# Properties predicted by machine learning for materials that may not exist

ML-r2SCAN+rVV10 with HSE06 band edges predicts that a RuSb₂(101)/trigonal SiO₂(101̄0) stack has a valence offset (film less substrate) of 3.85 eV.
ML-r2SCAN+rVV10 with HSE06 band edges predicts that a monoclinic Ga₂O₃(100)/InVO₄(010) stack has a valence offset (film less substrate) of 1.63 eV.
ML-r2SCAN+rVV10 with HSE06 band edges predicts that a CaMoO₄(001)/HgF₂(110) stack has a valence offset (film less substrate) of 0.47 eV.
ML-r2SCAN+rVV10 with HSE06 band edges predicts that a KI(110)/CuInS₂(101) stack has a valence offset (film less substrate) of -1.56 eV.
ML-r2SCAN+rVV10 with HSE06 band edges gives R-3m RbSmSe2(10-14) on Pnma SrCaGe(100) (remark: 4f levels left out) a valence offset (film less substrate) of -2.12 eV.
ML-r2SCAN+rVV10 with HSE06 band edges predicts that Fm-3m BaS(100) on R-3c Fe2O3(01-12) has a valence offset (film less substrate) of 0.67 eV.
ML-r2SCAN+rVV10 with HSE06 band edges gives a Pb₃O₄(100)/BiGaO₃(001) stack a valence offset (film less substrate) of 0.12 eV.
ML-r2SCAN+rVV10 with HSE06 band edges predicts that a Nb₂O₅(100)/GaAs(100) stack has a valence offset (film less substrate) of -3.75 eV.
ML-r2SCAN+rVV10 with HSE06 band edges gives a SiO₂(101) [P4₁2₁2]/Ca₂PI(0001) stack a valence offset (film less substrate) of -4.18 eV.
ML-r2SCAN+rVV10 with HSE06 band edges predicts that a MgO₂H₂(0001)/NbRuSb(110) stack has a valence offset (film less substrate) of -3.90 eV.
ML-r2SCAN+rVV10 with HSE06 band edges predicts that a Sr₃P₂O₈(0001)/Ba₂SnO₄(001) stack has a valence offset (film less substrate) of -1.02 eV.
ML-r2SCAN+rVV10 with HSE06 band edges predicts that R-3m MgAl2Se4(0001) on P-3m1 Ge2As2Te5(0001) has a valence offset (film less substrate) of -0.68 eV.
ML-r2SCAN+rVV10 with HSE06 band edges gives P42/mnm SnO2(100) on Pm-3m Ca3PN(100) a valence offset (film less substrate) of -3.34 eV.
ML-r2SCAN+rVV10 with HSE06 band edges predicts that a B₆O(011̄2)/MoSe₂(0001) stack has a valence offset (film less substrate) of -0.85 eV.
ML-r2SCAN+rVV10 with HSE06 band edges predicts that an YPtSb(110)/cubic LaAlO₃(110) stack has a valence offset (film less substrate) of 4.05 eV.
ML-r2SCAN+rVV10 with HSE06 band edges gives a ScF₃(110)/rhombohedral InSe(0001) stack a valence offset (film less substrate) of -6.32 eV.
ML-r2SCAN+rVV10 with HSE06 band edges predicts that Fd-3m C(111) on Fm-3m PbS(111) has a valence offset (film less substrate) of -1.60 eV.
ML-r2SCAN+rVV10 with HSE06 band edges gives a BaTiF₆(112̄0)/NaRhO₂(101̄4) stack a valence offset (film less substrate) of -5.05 eV.
ML-r2SCAN+rVV10 with HSE06 band edges predicts that a CuBr(100)/tetragonal BaTiO₃(110) stack has a valence offset (film less substrate) of 2.16 eV.
ML-r2SCAN+rVV10 with HSE06 band edges gives a LiI(110)/Cs₂O(0001) stack, lattice match 2 a valence offset (film less substrate) of -3.65 eV.
ML-r2SCAN+rVV10 with HSE06 band edges gives a RbLuS₂(0001)/PbS(100) stack a valence offset (film less substrate) of 0.92 eV.
ML-r2SCAN+rVV10 with HSE06 band edges gives a cubic CsPbBr₃(100)/ZnO(0001)A stack, lattice match 2 a valence offset (film less substrate) of 2.21 eV.
ML-r2SCAN+rVV10 with HSE06 band edges gives a BaS(100)/NaBr(100) stack a valence offset (film less substrate) of 1.46 eV.
ML-r2SCAN+rVV10 with HSE06 band edges predicts that a LaP(100)/MgH₂(100) stack has a valence offset (film less substrate) of 2.76 eV.